Surrogate-model predictions

At the surrogate r2SCAN+rVV10 level, FePt(100) (P4/mmm) with a V$_3$Sb(100) (Pm$\bar{3}$n) overlayer shows a work of separation (WoS) of 4.51 J m⁻². According to surrogate r2SCAN+rVV10, Pt$_2$Ge$_3$(100) (Pnma) with a Ti$_2$AlN(10$\bar{1}$0) (P6$_3$/mmc) overlayer has a work of separation (WoS) of 2.33 J m⁻². At the surrogate r2SCAN+rVV10 level, P-3m1 SrZn2As2(0001) on Cmm2 V2MoO8(010) shows a work of separation (WoS) of 1.08 J m⁻². At the surrogate r2SCAN+rVV10 level, Pa-3 PdSb2(110) on Pm-3m Ca3SnO(110) (remark: this method failed a lab check: work of separation) shows a work of separation (WoS) of 1.7 J m⁻². At the surrogate r2SCAN+rVV10 level, KBr(110) (Fm$\bar{3}$m) with a Ca$_3$SnO(110) (Pm$\bar{3}$m) overlayer shows a work of separation (WoS) of 0.67 J m⁻². At the surrogate r2SCAN+rVV10 level, P63/mmc Zr(0001) on R-3m RbLuO2(0001) (remark: this method failed a lab check: work of separation) shows a work of separation (WoS) of 0.47 J m⁻². According to surrogate r2SCAN+rVV10, ScSe(100) (Fm$\bar{3}$m) with a Cu(100) (Fm$\bar{3}$m) overlayer has a work of separation (WoS) of 1.45 J m⁻². According to surrogate r2SCAN+rVV10, AgAlO$_2$(10$\bar{1}$0) (P6$_3$/mmc) with a RuAl(110) (Pm$\bar{3}$m) overlayer (remark: this method failed a lab check: work of separation) has a work of separation (WoS) of 1.93 J m⁻². At the surrogate r2SCAN+rVV10 level, AgGaS$_2$(101) (I$\bar{4}$2d) with a ZrAl$_3$(001) (I4/mmm) overlayer (remark: this method failed a lab check: work of separation) shows a work of separation (WoS) of 1.74 J m⁻². At the surrogate r2SCAN+rVV10 level, WC(11$\bar{2}$0) (P$\bar{6}$m2) with a Ti$_2$O(0001) (P$\bar{3}$m1) overlayer shows a work of separation (WoS) of 6.4 J m⁻². According to surrogate r2SCAN+rVV10, CsAu(110) (Pm$\bar{3}$m) with a CrB$_4$(100) (Pnnm) overlayer (remark: this method failed a lab check: work of separation) has a work of separation (WoS) of 1.25 J m⁻². At the surrogate r2SCAN+rVV10 level, P6/mmm ScB2(11-20) on I-4 InPS4(100) (remark: this method failed a lab check: work of separation) shows a work of separation (WoS) of 2.05 J m⁻². At the surrogate r2SCAN+rVV10 level, Sb(0001) on BiOCl(001) (matlockite structure) (remark: this method failed a lab check: a work of adhesion's change between two substrates) shows an interfacial cleavage energy of 0.26 J m⁻². At the surrogate r2SCAN+rVV10 level, P63/mmc Tc(0001) on P63/mmc Tb(10-11) shows a work of separation (WoS) of 3.48 J m⁻². According to surrogate r2SCAN+rVV10, P42/mnm RuO2(100) on P-3m1 CaI2(0001) (remark: this method failed a lab check: work of separation) has a work of separation (WoS) of 0.27 J m⁻². At the surrogate r2SCAN+rVV10 level, W$_2$B(101) (I4/mcm) with a V$_6$Si$_5$(110) (Ibam) overlayer shows a work of separation (WoS) of 5.08 J m⁻². According to surrogate r2SCAN+rVV10, Ag$_2$BaSnS$_4$(001) (I222) with an OsSi(110) (P2$_1$3) overlayer has a work of separation (WoS) of 1.72 J m⁻². At the surrogate r2SCAN+rVV10 level, Fm-3m Al(111) on R-3m TlSbTe2(0001) (remark: this method failed a lab check: work of separation) shows a work of separation (WoS) of 0.37 J m⁻². At the surrogate r2SCAN+rVV10 level, CrSi$_2$(10$\bar{1}$0) (P6$_2$22) with a TaRu(101) (P4/mmm) overlayer (remark: this method failed a lab check: work of separation) shows a work of separation (WoS) of 4.69 J m⁻². At the surrogate r2SCAN+rVV10 level, the Mo-terminated Mo$_2$B(001)–Cr(110) interface (remark: this method has passed no lab check, and failed one on pairs that react) shows an interfacial cleavage energy of 4.99 J m⁻². According to surrogate r2SCAN+rVV10, HgPo(100) (Fm$\bar{3}$m) with an InBi(001) (P4/nmm) overlayer has a work of separation (WoS) of 0.56 J m⁻². At the surrogate r2SCAN+rVV10 level, TaON(100) (P2$_1$/c) with a ZrN(100) (Fm$\bar{3}$m) overlayer (remark: this method failed a lab check: work of separation) shows a work of separation (WoS) of 1.96 J m⁻². At the surrogate r2SCAN+rVV10 level, Pd$_2$Si(10$\bar{1}$0) (P$\bar{6}$2m) with a Sn(100) (I4$_1$/amd) overlayer shows a work of separation (WoS) of 2.03 J m⁻². According to surrogate r2SCAN+rVV10, P6/mmm NbB2(10-11) on Fm-3m NiSi2(111) has a work of separation (WoS) of 2.28 J m⁻².